Properties predicted by machine learning for materials that may not exist (not simulated directly).

triclinic Be3Ge5Bi2Sb2Te3O30 in P-1 by ML-DFT-r2SCAN → static dielectric constant 15.7
SrSn2F11 in Cmmm by ML-GW (G0W0@r²SCAN) → estimated band-gap energy 7.23 eV
amorphous SiO2–HfO2 dielectric stack incorporating a layer of Mg–P–O with cation fractions of 50% Mg and 50% P by ML-DFT-r2SCAN (remark: a learned potential made the glass; this method failed a lab check; the HfO2 is largely crystalline) → ΔV_th -0.319 V
hexagonal Ta6MnGa2 in P-62m by ML-DFT-r2SCAN → estimated band-gap energy 0.00 eV
tetragonal Ba2TaO4 (0 0 1) surface in I4/mmm by an ML model of the study of adsorption in HSE06+D4 (starting from r²SCAN's structures) → H adsorption energy (HSE06+D4) -0.56 eV
triclinic NaAgNi2V2O8 in P-1 by ML-r²SCAN+U → valence-band hole effective mass 6.6 m0
monoclinic SnO2N in Pm by ML-r²SCAN and r²SCAN+rVV10 → static dielectric constant 8.6
In0.6875Al0.1875Ga0.125P/Si on In0.0625Ga0.9375As(001) by ML-HSE06 + SOC (remark: this method failed a lab check) → conduction band offset ΔE_c (positive if lower in the first layer) -0.71 eV
amorphous Si29.83B3.39Ge0.68O66.1 by ML-DFT-r2SCAN (remark: a learned potential made the glass) → static k value 3.71
KSiSe in R-3m, Cl on Se's site by ML-DD-RSH-CAM (remark: further charges may be stable) → donor level (+/0) above E_v 1.42 eV
amorphous Sr43Zr41Hf16 oxide by ML-r²SCAN+rVV10 (remark: a learned potential made the glass) → E-modulus 90 GPa
AlAs0.9375Sb0.0625/Al0.375Ga0.625As on In0.375Al0.625As(001) by ML-HSE06 + SOC (remark: this method failed a lab check) → conduction band offset ΔE_c (positive if lower in the first layer) 0.01 eV
CuNb2O6 in P42/mnm, neutral Cu vacancy, Cu-rich by ML-r²SCAN+U → defect formation enthalpy ΔH_f 3.12 eV
cubic Y4AlGa3Ge4 (1 0 0) surface in F-43m by ML-DFT-r2SCAN → electron work function 3.97 eV
orthorhombic SmScTeS2 in Pna2_1 by ML-DFT-r2SCAN (remark: 4f levels left out) → estimated band-gap energy 1.47 eV
stannite Ag2CdSnSe4, Cd(Ag) center, in the growth environment that most promotes this defect by ML-r²SCAN+rVV10 with HSE06 band edges (remark: further charges may be stable) → defect formation enthalpy with the Fermi energy at midgap 0.05 eV
tetragonal Zr2CrIr2CuAl2 in P-4m2 by ML-DFT-r2SCAN → estimated band-gap energy 0.00 eV
rhombohedral Hf6C5As2 in R-3m by ML-DFT-HSE06 → estimated band-gap energy 0.00 eV
monolayer MoS2 on Zn(10-10) by ML-r²SCAN+rVV10 with HSE06 band edges (remark: this method failed a lab check) → n-type barrier height 0.47 eV
AlP0.8125As0.1875/Al0.125Ga0.875As0.75P0.25 heterojunction, coherently strained to (001)-oriented GaAs by ML-HSE06 + SOC (remark: this method failed a lab check) → valence band offset ΔE_v (positive if lower in the second layer) -0.69 eV
KNdSe2 in R-3m by ML-r²SCAN and r²SCAN+rVV10 → static dielectric constant 11.9
orthorhombic ZrGeTe4(010) contacted by orthorhombic Hf3AlN(021) by ML-r²SCAN+rVV10 with HSE06 band edges (remark: this method failed a lab check) → n-type barrier height 0.27 eV
tetragonal Li3Am3Ti6Ag4W2O26 in I-4 by ML-DFT-r2SCAN → estimated band-gap energy 0.43 eV
Sc2Ni2Zn3 in C2/m, (11-1) surface by ML-RPBE → adsorption energy of OH calculated with the RPBE functional -1.54 eV
O4VY in Cmcm, Y-site Mn by ML-DD-RSH-CAM (remark: further charges may be stable) → donor level (+/0) above E_v 1.76 eV
trigonal Hf2N2S(01-11)/orthorhombic YCuS2(100) by ML-r²SCAN+rVV10 (remark: this method failed a lab check) → work of interfacial separation 0.82 J m-2
monoclinic RbKSnSi3As6 in C2/c, at a temperature of 300 K by ML-DFT-r2SCAN → isotopically pure lattice thermal conductivity 0.70 W/(m·K)
chursinite (Hg3AsO4), (1 1 -1) surface by ML-r²SCAN+U+rVV10 → E_vac − E_VBM 6.66 eV
amorphous Si20.2Sr10.3Al7.6O62 by an ML model of a learned potential → density 3.02 g/cm3
NaIrTl2H6 in Fm-3m by ML-DFT-r2SCAN → estimated band-gap energy 2.00 eV
rhombohedral Mg3Rh3Bi in R-3m by ML-DFT-r2SCAN → bulk modulus 109 GPa
tetragonal Hf3BiPd8Rh4 in P4mm by ML-DFT-r2SCAN → estimated band-gap energy 0.00 eV